rock-salt LiI(100) on cubic SiGe(110) by ML-r²SCAN+rVV10 (remark: this method failed a lab check) => work per unit area to separate the interface into two free surfaces 0.4 J/m²
Hf3CdGaPd2 (Imm2) by ML-r2SCAN => ΔH_f -0.5 eV per atom
interface of InxGa1−xAs (x = 0.5625) with In0.3125Al0.6875P0.875Sb0.125 (substrate: In0.125Al0.875As(001)) by ML-HSE06 + spin-orbit coupling (remark: this method failed a lab check) => valence band offset of In0.5625Ga0.4375As with respect to In0.3125Al0.6875P0.875Sb0.125 0.6 eV
ZnScCsO3 (Cmcm) by ML-r2SCAN => shear modulus of elasticity 38 GPa
Mo6SnS8 (Pmma) by ML-r2SCAN (remark: without LO-TO splitting) => highest-frequency Γ mode without LO–TO splitting 425 cm-1
C15 YRh2(111) on rhombohedral KDyS2(0001) by ML-r²SCAN+rVV10 (remark: this method failed a lab check) => work per unit area to separate the interface into two free surfaces 0.8 J/m²
Ir2Ti2La (C2/c) by ML-r2SCAN => K_0 133 GPa
Ag3NbPa2Na6S12 (P-1) by ML-HSE06 => optical permittivity ε_opt 5.6